Surrogate-model predictions

Q: What does ML-estimated r2SCAN+rVV10 give for YB-terminated yttrium diboride (11−21) covered by titanium nitride (001) (remark: this method has passed no lab check, and failed one on pairs that react)?
A: The W_sep is 1.7 J/m2.